Surrogate-model predictions

With ML-r2SCAN+rVV10, we obtain for Pm-3m ZrRh3(110) on Pm-3n V3Si(110) a work of separation of 6.36 J/m².
Calculations on a film of Ni3Ge(111) on MoSi2(110) with ML-r2SCAN+rVV10 yield a work of separation of 4.18 J/m².
Calculations on a film of MgAu(110) on Sr(10-10) with ML-r2SCAN+rVV10 yield a work of separation of 1.44 J/m².
With ML-r2SCAN+rVV10, we obtain for R32 Ni3S2(01-12) on P6/mmm LaCu2(10-11) a work of separation of 2.79 J/m².
With ML-r2SCAN+rVV10, we obtain for a film of IrGe4(10-11) on ScPtSb(100) (remark: this method failed a lab check: work of separation) a work of separation of 1.69 J/m².
With ML-r2SCAN+rVV10, we obtain for a film of Au(111) on tetragonal GeO2(101) (remark: this method failed a lab check: work of separation) a work of separation of 0.74 J/m².
Calculations on Pm-3m NdZn(111) on Fm-3m VH2(111) with ML-r2SCAN+rVV10 yield a work of separation of 2.32 J/m².
With ML-r2SCAN+rVV10, we obtain for P21212 Pd7Se4(010) on Pmmn Cu3Al(100) a work of separation of 2.53 J/m².
Calculations on a film of LaMg2(111) on Hf2Si(211) with ML-r2SCAN+rVV10 yield a work of separation of 2.32 J/m².
With ML-r2SCAN+rVV10, we obtain for Im-3m Mo(100) on I41/a CaWO4(001) (remark: this method failed a lab check: work of separation) a work of separation of 1.76 J/m².
Calculations on a film of NbGe2(0001) on ScPd3(111) with ML-r2SCAN+rVV10 yield a work of separation of 3.42 J/m².
Calculations on a film of WN(0001) on CuSbS2(001) with ML-r2SCAN+rVV10 (remark: this method failed a lab check: work of separation) yield a work of separation of 2.87 J/m².
With ML-r2SCAN+rVV10, we obtain for a film of Pd(111) on SrMg2N2(10-11) (remark: this method failed a lab check: work of separation) a work of separation of 1.75 J/m².
With ML-r2SCAN+rVV10, we obtain for a film of Mo3Ge(100) on SnO2(100) (remark: this method failed a lab check: work of separation) a work of separation of 2.59 J/m².
Calculations on P4/mmm FePd(101) on P63/mmc Hf(10-10) with ML-r2SCAN+rVV10 yield a work of separation of 4.03 J/m².
Calculations on R-3m Ca2AsI(0001) on R-3m Ba3V2O8(01-12) with ML-r2SCAN+rVV10 yield a work of separation of 0.34 J/m².
With ML-r2SCAN+rVV10, we obtain for P4/mmm NbRu(111) on Fd-3m Pd13Te3(111) a work of separation of 4.71 J/m².
With ML-r2SCAN+rVV10, we obtain for a film of Ti3SiC2(0001) on Ni3S2(10-11) a work of separation of 3.9 J/m².
Calculations on a film of PdGa(100) on monoclinic HfZrO4(001) [ferroelectric hafnia (100)] with ML-r2SCAN+rVV10 (remark: this method failed a lab check: work of separation) yield a work of separation of 1.14 J/m².
With ML-r2SCAN+rVV10, we obtain for a film of LaS(100) on tetragonal YSi2(001) a work of separation of 1.87 J/m².
With ML-r2SCAN+rVV10, we obtain for a film of ZnCl2(010) on Ca4Al6O13(100) a work of separation of 0.99 J/m².
With ML-r2SCAN+rVV10, we obtain for a film of PtSe2(0001) on TaAs2(20-1) a work of separation of 0.61 J/m².
With ML-r2SCAN+rVV10, we obtain for a film of ScPt(111) on Hf5Si3(0001) a work of separation of 4.32 J/m².
Calculations on a film of PdCu3(100) on LuIr2(100) with ML-r2SCAN+rVV10 yield a work of separation of 4.01 J/m².
Calculations on Pnma CoB(210) on Pm-3m KMgF3(100) with ML-r2SCAN+rVV10 (remark: this method failed a lab check: work of separation) yield a work of separation of 0.67 J/m².
With ML-r2SCAN+rVV10, we obtain for a film of Mo3Si(110) on Ti(0001) a work of separation of 5.22 J/m².
Calculations on a film of TiB2(10-11) on TiSi2(010) [Fddd] with ML-r2SCAN+rVV10 yield a work of separation of 3.02 J/m².
With ML-r2SCAN+rVV10, we obtain for P6/mmm YB2(10-11) on Pm-3m FeNi3(111) a work of separation of 3.35 J/m².
With ML-r2SCAN+rVV10, we obtain for YB-terminated aluminium diboride-structured YB2(11−21) covered by Ce(001) (remark: this method has passed no lab check, and failed one on pairs that react) a work of separation of 2.57 J/m².
Calculations on a film of FeAl6(001) on Cu(111) with ML-r2SCAN+rVV10 yield a work of separation of 2.93 J/m².
With ML-r2SCAN+rVV10, we obtain for a film of BaMg2P2(10-11) on SrMg2N2(10-11) a work of separation of 0.93 J/m².
Calculations on a film of Ni3P(101) on YTaO4(010) with ML-r2SCAN+rVV10 (remark: this method failed a lab check: work of separation) yield a work of separation of 0.86 J/m².